A machine-learned model estimated all of the following values to approximate the stated functional; they are not calculations or measurements. Some random noise has been added.

In surrogate HSE06, the binding energy of the added interstitial associated with Si containing an extra Mn atom between lattice sites attached to a complex of one vacancy and four Bi on adjoining lattice sites (remark: all defects neutral) is 0.7 eV.
Q: What is the surrogate HSE06 defect-pair binding energy (all species neutral, positive for attraction) for the Ru_i defect as a nearest neighbour of the Y-on-Si substitution in SiGe, ordered as zinc blende (the real alloy is random)? A: about 2.04 eV.
Entry for the defect in silicon made by adding one Li atom in an interstitial position to a monovacancy with two Zn substituted in its first shell: surrogate HSE06 attachment energy (one extra neutral interstitial joining a neutral cluster, positive if bound) = 1.8 eV.
Checked the surrogate HSE06 cluster binding energy (isolated neutral vacancy and dopants minus the neutral cluster) for a vacancy with one Al and one Be on neighbouring lattice sites in Si and got 2.9 eV.
The value we adopt for the surrogate HSE06 interstitial binding energy (relative to the existing neutral cluster and a distant neutral interstitial, positive if bound) of the Zn_i defect added to a vacancy with two Se on neighbouring lattice sites in Si (Fd-3m) is about 3.73 eV.
The surrogate HSE06 result for the neutral binding energy (referenced to the two isolated neutral defects, positive if pairing is favoured) of the nearest-neighbour pair of the Na_Si substitutional defect and a single vanadium atom replacing Si in Si (Fd-3m) is about 2.8 eV.
Modelling the Y-on-Si substitution next to Hf substituting for Si in SiGe, ordered as zinc blende (the real alloy is random) with surrogate HSE06, one finds that the binding energy (drop in energy from two distant neutral defects to one neutral pair) is about 1.28 eV.
The value we adopt for the surrogate HSE06 pair binding strength (energy by which the neutral pair lies below its separate neutral constituents) of one Zr atom in place of a host Si atom next to one Be atom in place of a host Si atom in Si (Fd-3m) is 1.5 eV.
Question: For O at an interstitial site in the first coordination shell of the Ag interstitial in Ge, what is the complex binding energy (sum of the two neutral formation energies minus that of the neutral pair) in surrogate HSE06? Answer: about 0.7 eV.
For the binding energy (energy released when two neutral defects form a neutral pair) for a single Ge vacancy next to Mg at a site normally held by Ge in SiGe, ordered as zinc blende (the real alloy is random), the surrogate HSE06 value is about 2.2 eV.
Within surrogate HSE06, the pair binding energy (neutral charge states, negative if unbound) for the 1NN complex of a single B atom replacing Ge with a single Li interstitial in SiGe comes to about 1.1 eV.
The neutral-pair binding energy (positive when the pair is more stable than its separate neutral parts) that surrogate HSE06 assigns to the 1NN complex of Pd at an interstitial site with an extra Na atom between lattice sites in Si is 1.41 eV.
Next is a vacancy with two Si and one Sn on neighbouring lattice sites in germanium, where surrogate HSE06 puts the vacancy-dopant cluster binding energy (amount by which the neutral cluster lies below all its isolated neutral parts) at 1.19 eV.
As for SiGe, ordered as zinc blende (the real alloy is random) with one Ta atom in an interstitial position sitting right next to Ni on the Si sublattice, the pair dissociation energy (energy needed to split the neutral pair into isolated neutral defects) with surrogate HSE06 comes out at 2.1 eV.
What does surrogate HSE06 give for the total binding energy of a vacancy whose nearest neighbours include one C and one Bi in silicon (remark: all defects neutral)? 2.5 eV.
